Estimated by a model fitted to DFT

[surrogate HSE06] baddeleyite-type HfO2, one Ta atom in place of a host Hf atom next to a single Sc atom replacing Hf: binding energy (positive if they attract) (Sc_Hf(-1) + Ta_Hf(0) → Sc_Hf–Ta_Hf(-1)) = 0.06 eV